| formula | space group | case | theory | ionisation energy [eV] |
|---|---|---|---|---|
| GaNbO3 | Pc | (010) surface, from the bulk band edges | ML-hybrid DFT (HSE06) | 5.48 |
| KNaTa$_2$O$_6$ | R3 | (10-11) facet, from the bulk band edges | ML-DFT (r2SCAN) | 6.31 |
| TlCuBr3 | C2221 | (110) surface, from the bulk band edges | ML-r2SCAN+rVV10 | 6.16 |
| Ag$_3$In$_3$SnS$_8$ | R-3m | (0001) facet, from the bulk band edges | ML-DFT (r2SCAN) | 4.94 |
| WS$_4$ | Pc | (010) facet, from the bulk band edges | ML-DFT (r2SCAN) | 5.19 |
| BaHgF6 | R-3m | (0001) surface, from the bulk band edges | ML-hybrid DFT (HSE06) | 9.80 |
| K2MnAs2S6 | P21/c | (011) surface, from the bulk band edges | ML-hybrid DFT (HSE06) | 5.38 |
| KNaTe | Pnma | (001) surface, from the bulk band edges | ML-DFT (r2SCAN) | 3.57 |
| magnesium silicon arsenide | I-42d | (101) facet, from the bulk band edges | ML-r2SCAN+rVV10 | 4.74 |
| CsScO2 | C2/c | (13-1) surface, from the bulk band edges | ML-DFT (r2SCAN) | 4.55 |
| Cs$_4$Te$_2$Se$_3$S | P1 | (20-1) facet, from the bulk band edges | ML-hybrid DFT (HSE06) | 4.15 |
| AgSbS2 | Pna21 | (110) surface, from the bulk band edges | ML-hybrid DFT (HSE06) | 5.90 |
| Ac$_2$MgMnO$_6$ | Fm-3m | (100) facet, from the bulk band edges | ML-hybrid DFT (HSE06) | 5.52 |
| Ca$_3$Hf$_2$O$_7$ | I4/mmm | (111) facet, from the bulk band edges | ML-hybrid DFT (HSE06) | 5.67 |
| HgCd$_2$Te$_3$ | Cmc2$_1$ | (011) facet, from the bulk band edges | ML-hybrid DFT (HSE06) | 5.60 |
| barium trisulfide | P-42$_1$m | (100) facet, from the bulk band edges | ML-DFT (r2SCAN) | 5.55 |
| SrCu$_2$GeSe$_4$ | Ama2 | (010) facet, from the bulk band edges | ML-r2SCAN+rVV10 | 4.27 |
| Gd$_4$In$_4$O$_{11}$ | Pm | (010) facet, from the bulk band edges | ML-DFT (r2SCAN) | 3.83 |
| nickel molybdate | Cmcm | (023) facet, from the bulk band edges | ML-hybrid DFT (HSE06) | 9.08 |
| Gd4Sc4O11 | Pm | (001) surface, from the bulk band edges | ML-DFT (r2SCAN) | 3.13 |
| NbVBi6O7F14 | I-4m2 | (100) surface, from the bulk band edges | ML-hybrid DFT (HSE06) | 8.36 |
| Ca$_2$CdZnS$_4$ | I-42m | (102) facet, from the bulk band edges | ML-DFT (r2SCAN) | 5.66 |
| RbTi2H2F11 | P-1 | (001) surface, from the bulk band edges | ML-hybrid DFT (HSE06) | 11.15 |
| FrLaZnTe$_3$ | Cmcm | (010) facet, from the bulk band edges | ML-hybrid DFT (HSE06) | 3.59 |
| YFeO(PO4) | Pnma | (001) surface, from the bulk band edges | ML-hybrid DFT (HSE06) | 5.55 |
| Li6IrO6 | R-3 | (0001) surface, from the bulk band edges | ML-hybrid DFT (HSE06) | 5.45 |
| Sr2TiO4 | I4/mmm | (101) surface, from the bulk band edges | ML-DFT (r2SCAN) | 4.49 |
| EuCuTeF | P4/nmm | (001) facet, from the bulk band edges | ML-DFT (r2SCAN) | 3.30 |
| iron(III) niobate | Cmmm | (111) facet, from the bulk band edges | ML-r2SCAN+U | 7.10 |
| CsRbSn2Bi2 | P3m1 | (11-22) surface, from the bulk band edges | ML-hybrid DFT (HSE06) | 3.10 |
| RbYMo$_2$O$_8$ | P2/c | (10-1) facet, from the bulk band edges | ML-hybrid DFT (HSE06) | 8.54 |
| PbTa2V2O11 | R-3m | (10-14) surface, from the bulk band edges | ML-hybrid DFT (HSE06) | 8.75 |